a cubic SrF2(111)/cubic Ar(111) stack was studied in ML-r2SCAN+rVV10, where its interface dipole equals 0.13 eV.

an orthorhombic CsS(011)/monoclinic BaO2H2(001) stack was studied in ML-r2SCAN+rVV10, where its interface dipole equals -0.64 eV.

a hexagonal Ta4AlC3(0001)/rhombohedral RbYS2(11-20) stack was studied in ML-r2SCAN+rVV10, where its interface dipole equals 2.67 eV.

Within ML-r2SCAN+rVV10, a tetragonal HfO2(001)/tetragonal Ca4As2O(001) stack is found to have an interface dipole of 0.89 eV.

Within ML-r2SCAN+rVV10, a hexagonal BN(0001)/triclinic HfZrO4(001) [baddeleyite (001)] stack is found to have an interface dipole of -0.35 eV.

Within ML-r2SCAN+rVV10, Fm-3m ThO2(110) on P-3m1 AgScSe2(0001) is found to have an interface dipole of -0.94 eV.

a cubic NdN(100)/cubic NaBr(100) stack was studied in ML-r2SCAN+rVV10, where its interface dipole equals -0.05 eV.

a tetragonal Mg2NF(101)/cubic InP(110) stack was studied in ML-r2SCAN+rVV10, where its interface dipole equals -1.74 eV.